{"formula": "Sr4Ca9Ga6P14", "sg": "No. 160", "case": "neutral missing P atom, P-rich", "xc": "ML-DFT (r2SCAN)", "formation energy E_f [eV]": 2.6}
{"formula": "Th2AgGaSi2", "sg": "Pmm2", "case": "neutral Ga vacancy, Ga-rich", "xc": "ML-r2SCAN+rVV10", "formation energy E_f [eV]": 1.7}
{"formula": "SrTcO3", "sg": "No. 74", "case": "neutral missing O atom, O-rich", "xc": "ML-DFT (r2SCAN)", "formation energy E_f [eV]": 4.7}
{"formula": "Ba2Pd7O18", "sg": "P-1", "case": "neutral Ba vacancy, Ba-rich", "xc": "ML-DFT (r2SCAN)", "formation energy E_f [eV]": 9.5}
{"formula": "Ti3TeGa2", "sg": "P-3m1", "case": "neutral Ga vacancy, Ga-rich", "xc": "ML-r2SCAN+rVV10", "formation energy E_f [eV]": 2.0}
{"formula": "Cu3WO6", "sg": "C2/c", "case": "neutral O vacancy, O-rich", "xc": "ML-r2SCAN+rVV10", "formation energy E_f [eV]": 2.6}
{"formula": "C16H19OP", "sg": "No. 7", "case": "neutral missing O atom, O-rich", "xc": "ML-r2SCAN+rVV10", "formation energy E_f [eV]": 3.4}
{"formula": "Zr6Cu7Al16", "sg": "No. 115", "case": "neutral missing Cu atom, Cu-rich", "xc": "ML-DFT (r2SCAN)", "formation energy E_f [eV]": 1.2}
{"formula": "V2Ga2Si", "sg": "No. 164", "case": "neutral missing vanadium atom, V-rich", "xc": "ML-DFT (r2SCAN)", "formation energy E_f [eV]": 1.6}
{"formula": "Ca3V2B2W6", "sg": "No. 128", "case": "neutral missing Ca atom, Ca-rich", "xc": "ML-DFT (r2SCAN)", "formation energy E_f [eV]": 1.9}
{"formula": "Cu2Y2O5", "sg": "No. 33", "case": "neutral missing O atom, O-rich", "xc": "ML-DFT (r2SCAN)", "formation energy E_f [eV]": 3.2}
{"formula": "Na2Ca3Ag4O6", "sg": "No. 194", "case": "neutral missing O atom, O-rich", "xc": "ML-DFT (r2SCAN)", "formation energy E_f [eV]": 3.2}
{"formula": "NbN", "sg": "P-6m2", "case": "neutral Nb vacancy, Nb-rich", "xc": "ML-DFT (r2SCAN)", "formation energy E_f [eV]": 4.4}
{"formula": "Sn4GeSi3", "sg": "No. 215", "case": "neutral missing Ge atom, Ge-rich", "xc": "ML-DFT (r2SCAN)", "formation energy E_f [eV]": 2.6}
{"formula": "NiCr2O4", "sg": "No. 62", "case": "neutral missing O atom, O-rich", "xc": "ML-r2SCAN+U", "formation energy E_f [eV]": 5.1}
{"formula": "TiRhBe2", "sg": "No. 225", "case": "neutral missing Be atom, Be-rich", "xc": "ML-DFT (PBEsol)", "formation energy E_f [eV]": 1.1}